Surrogate-model predictions

Calculations on Al (001) on top of NaTaO₃ (010) with estimated r²SCAN+rVV10 (remark: this method failed a lab check: a work of adhesion's change between two substrates) yield a work of separation of 0.62 J/m2. With estimated r²SCAN+rVV10, we obtain for MnF₂ (110) (P4₂/mnm) with a TbTe (100) (Fm-3m) overlayer (remark: this method failed a lab check: work of separation) a work of separation of 1.26 J/m2. With estimated r²SCAN+rVV10, we obtain for Cr (110) on top of SrVO₃ (110) (remark: this method has passed no lab check, and failed one on pairs that react) a work of separation of 2.36 J/m2. Calculations on Im-3m Li(110) on P213 CoSi(110) with estimated r²SCAN+rVV10 yield a work of separation of 2.28 J/m2.